At the ML-r2SCAN level, Ca4LaAg5 [#123] shows a plasmonic quality factor −ε1/ε2 at 633 nm of 0.7.